| Formula | Space group | Method | Average phonon frequency ⟨ω⟩ [cm^-1] |
|---|---|---|---|
| AgLiCdTiSe4 | I-4 | ML-r2SCAN meta-GGA | 157 |
| KHgTlTe | F-43m | ML-r2SCAN+rVV10 | 68.7 |
| ZnS₂O₇ | P1̄, no. 2 | ML-r2SCAN+U | 519 |
| AlSnSbSe | R3m | ML-r2SCAN+rVV10 | 156 |